| formula | symmetry | system | functional | remark | result |
|---|---|---|---|---|---|
| CoSi on CdSe(0001) | - | - | ML-r²SCAN with HSE06 band edges | this method failed a lab check | electron barrier height -0.15 eV |
| Zn2Pd4InAl | P-3m1 | (10-10) surface | ML-r2SCAN meta-GGA | - | workfunction 4.38 eV |
| BaGaInPd2 | P4/nmm | - | ML-r2SCAN meta-GGA | - | modulus of rigidity 16.4 GPa |
| AsS4Te3Y4 | P3m1 | As and Y on each other's sites, charge: 0 | ML-r2SCAN meta-GGA | - | swap energy ΔE_swap for two nearby atoms 2.63 eV |
| Be3SSe3Zn | Pmn21 | - | ML-r2SCAN meta-GGA | - | estimated energy gap 3.52 eV |
| Cs4Sn4Te12Rh3Au | C2/m | - | ML-HSE06 hybrid DFT | - | estimated energy gap 0.83 eV |
| crystalline TiN on amorphous HfO2 | - | - | ML-r2SCAN meta-GGA | a learned potential made the glass; this method failed a lab check | effective work function (EWF) 3.67 eV |
| N impurity in Mo at T = 800 K | - | - | ML-r2SCAN meta-GGA | - | ΔG_seg at grain boundaries -2.10 eV |
| BaAl4S7 | Pmn21 | interstitial Na, in the growth that favours it most | ML-r²SCAN with HSE06 band edges | further charges may be stable | ΔH_f (E_F = E_VBM + E_g/2) 0.42 eV |
| BaCdSe2 | Pna21 | (120) surface | ML-r²SCAN+rVV10 | - | ionization potential 4.85 eV |
| Ag3Au3Cs2S4 | Cm | - | ML-r²SCAN+rVV10 | - | formation energy per atom -0.49 eV atom⁻¹ |
| a-Ga0.72Si0.28 | - | - | ML-r²SCAN+D3 | a learned potential made the glass | formation energy per atom (ΔE_f) -0.53 eV atom⁻¹ |